Estimates, from a fitted model

Columns: ML-estimated Debye temperature [K]; ML-estimated formation enthalpy [eV atom⁻¹]; ML-estimated thermal conductivity [W/m·K]; ML-estimated modulus of rigidity [gigapascals]
Li0.3TaS1.96Cl0.04: 255 -1.28 2.57 39.8
Mg3CoGe2: 410 -0.30 18.1 48.5
BCl6Fe: 185 -1.09 1.85 6.9
AsLa4Pd: 175 -0.86 0.86 18.5
O9P2Si: 492 -2.11 5.3 31.2
DyNi4P2: 428 -0.86 11.8 81
BiKZn: 171 -0.36 2.11 14.9
Mg5Ni3: 382 -0.14 37.7 33.8
DyMgPt: 211 -0.91 16.8 29.9
Ir3PZn: 261 -0.32 14.6 85
Ba0.5K1.5Hg7 (space group #164): 104 -0.27 10.8 8.6
Co2Sr: 237 0.11 13.2 25.3
C3Mo5: 609 -0.15 23.7 158
V0.8Ta0.2Fe1.23Te3: 186 -0.33 1.51 19.4
RuSiV: 411 -0.59 5.7 100
Ag7NbS7Sr: 176 -0.61 0.281 14.1
vanadium digermanide (VGe2): 492 -0.17 10.2 107
Mo4Ga20.56S0.44: 263 -0.16 6.1 48.8
As2CsN2 (space group #139): 218 -0.14 2.60 18.4
CeCuSi3: 397 -0.54 15.4 60
FeMn2Sb2: 252 -0.12 4.59 33.8
AlFeTi (space group #229): 518 -0.39 15.4 74
RbSe2Zn2: 204 -0.99 1.30 16.2
Cd5Nd2Pb: 195 -0.45 15.4 28.9